A machine-learned model estimated all of the following values to approximate the stated functional; they are not calculations or measurements. Some random noise has been added.

With the surrogate HSE06 functional, the sequential binding energy (energy with which the preformed neutral cluster holds one further neutral interstitial) for one aluminum atom in an interstitial position added to a single SeV defect in diamond-cubic Ge (Fd-3m) works out to 4.52 eV.
Here the pair binding energy (energy released on pairing) for neutral defects for an Ag–Ru defect pair (Ag<sub>Si</sub>–Ru<sub>i</sub>) in diamond cubic silicon (Fd-3m) is given by surrogate HSE06 as 1.47 eV.
For a vacant site bordered by two Mg and one Al in substitutional positions in diamond cubic Si (Fd-3m), the cluster binding energy (isolated neutral vacancy and dopants minus the neutral cluster) at the surrogate HSE06 level of theory is about 4.92 eV.
The surrogate HSE06 result for the interstitial-to-cluster binding energy of a vacancy whose nearest neighbours include four Al in silicon-I with an interstitial carbon atom attached (remark: all defects neutral) is 4.6 eV.
When the vacancy-centred AlAsV cluster in diamond-cubic Ge is treated with surrogate HSE06, the total complex binding energy (summed formation energies of the neutral constituents minus that of the neutral cluster) is 2.2 eV.
Question: For a defect pair of substitutional oxygen on the germanium site and a manganese interstitial defect (O_Ge–Mn_i) in zinc-blende Si0.5Ge0.5 (an ordered alloy), what is the complex binding energy (energy released on pairing) for neutral defects in surrogate HSE06? Answer: about 2.41 eV.
